crystal & space group & case & method & remark & result \\
\hline
(01$\bar{1}$5)-oriented Chevrel-phase SrMo$_6$S$_8$ surface & - & - & ML-DFT (r2SCAN) & - & work function 5.02 eV \\
Au(111)/zinc blende-type BAs(110) interface & - & - & ML-r2SCAN+rVV10 with HSE06 band edges & - & electron Schottky barrier 1.46 eV \\
Y$_8$In$_2$Te$_3$S$_3$ & Pm$\bar{3}$m, No. 221 & - & ML-hybrid DFT (HSE06) & - & predicted E$_g$ 0.00 eV \\
Li$_2$La$_3$C & I4/mmm, No. 139 & point defect V$_{La}^{0}$, La-rich & ML-DFT (r2SCAN) & - & E$_{form}$ 1.88 eV \\
Sr$_3$Fe$_2$O$_6$ & I4/mmm, No. 139 & point defect V$_{Sr}$, in the growth that favours it most & ML-r2SCAN with HSE06 band edges & further charges may be stable & formation energy (E$_F$ = E$_g$/2) 1.46 eV \\
Re(0001)/scheelite-type CaMoO$_4$(001) interface & - & - & ML-r2SCAN+rVV10 with HSE06 band edges & - & electron Schottky barrier 0.76 eV \\
tetragonal FeGa$_3$(001)/tetragonal CuGaSe$_2$(110) interface & - & - & ML-r2SCAN+rVV10 with HSE06 band edges & - & band offset VBM(FeGa$_3$) − VBM(CuGaSe$_2$) 0.21 eV \\
B3 AlSb(110)/orthorhombic K$_2$PtS$_2$(001) interface, fit 3 & - & - & ML-r2SCAN+rVV10 with HSE06 band edges & - & band offset VBM(AlSb) − VBM(K$_2$PtS$_2$) -0.58 eV \\
(11$\bar{1}$)-oriented Nd$_2$Be$_2$O$_5$ surface & C2/c, No. 15 & from the bulk band edges & ML-hybrid DFT (HSE06) & 4f levels left out & valence band maximum below the vacuum level 5.82 eV \\
Al$_2$CrO$_6$ & Pmma, No. 51 & - & ML-DFT (r2SCAN) & - & electronic part of the relative permittivity (ε$_{el}$) 5.52 \\
CuPtInO$_4$ & P$\bar{4}$2$_1$m, No. 113 & - & ML-r2SCAN+U & - & predicted E$_g$ 0.34 eV \\
LaSbSiO6 & P21/c & - & ML-DFT (r2SCAN) & - & directionally averaged lattice thermal conductivity κ$_l$ at 300 K for a monoisotopic composition (Peierls–Boltzmann equation, r2SCAN) 3.5 W/(m K) \\